Estimates, from a fitted model

For each compound: ML-estimated band gap energy [electron volts]; ML-estimated mean atomic volume [Å³]; ML-estimated Young's modulus [GPa]; ML-estimated thermal conductivity [W/(m K)]
Hf0.5Ta0.5N0.4O1.6: 2.5 11.56 267 3.14
Ba1.724H2.2023F0.2447Cl: 3.9 21.5 48.7 1.83
CuBiSi0.05Se0.95O: 0.9 17.35 80 0.87
Cs0.2Rb0.8TiPO5 (space group Pna21): 3.4 14.13 137 1.94
K2AgSr0.3Ba0.7Te4: 0.9 35.2 32.0 0.90
CaGa2SiS6: 3.6 21.4 61 1.19
SnTl2EuS4: 1.7 26.9 34.4 0.66
Rb2NbAgSn3S7: 1.7 27.0 34.6 0.494
MoV2O7: 1.5 13.26 85 2.99
LaNaSe3: 1.8 27.2 41.5 0.92
Gd0.9Sm0.1ClWO4: 4.0 17.39 73 2.19
Ba0.99Cd0.01S: 3.8 32.4 65 4.11
Fe2V3K3O12: 1.7 15.31 60 2.63
IrAl2Sr8O14: 1.2 14.03 139 2.26
W2V2Ba2O11 (space group P21/m): 1.9 13.99 109 2.53
Ca0.2Ba0.8Au2S2: 2.4 25.0 32.9 0.76
NiSn3Li2Te8: 0.29 28.9 34.2 0.67
In0.51I0.49Se: 1.7 31.5 26.4 0.84
Pd0.2Ag0.8I: 1.8 31.8 18.1 0.255
ScSbO4: 4.3 11.54 256 28.2
MgSr2Ge2S6Se: 3.0 24.5 54 0.92
Cr2CoMnO6: 1.5 10.08 189 4.69
ZnHoCsS3: 3.3 26.6 49.9 1.25
GeTe0.4O0.6: 1.0 21.3 42.7 1.85